Estimates from a network trained on simulations for real and hypothetical materials

We ran ML-r2SCAN on BaZnH4CN3Cl3 in Cm and found that its effective mass of electrons is 0.53 m0.
We ran ML-r2SCAN on Cu2GeO5 in Pnma and found that its effective mass of electrons is 2.12 m0.
We ran ML-r²SCAN+rVV10 on Br7Ca6SbSe2Tl2 in P-1 and found that its effective mass of electrons is 0.60 m0.
We ran ML-r²SCAN+rVV10 on C13H13O5PW in P-1 and found that its effective mass of electrons is 6.9 m0.